crystal & space group & method & ω$_p$ [eV] \\
\hline
monoclinic Ga$_3$Rh$_2$La$_3$ & C2/m & ML-r²SCAN & 3.05 \\